ML-HSE06 + SOC gives a Ga₀.₁₈₇₅In₀.₈₁₂₅P/Ga₀.₈₁₂₅Al₀.₁₈₇₅As heterostructure, pseudomorphic on GaAs(110) (remark: this method failed a lab check) an electron barrier from the first layer into the second of 0.16 eV.

ML-HSE06 predicts that Cs₂Pb₃Br₈ (space group C2/m, #12) has a predicted band gap of 4.01 eV.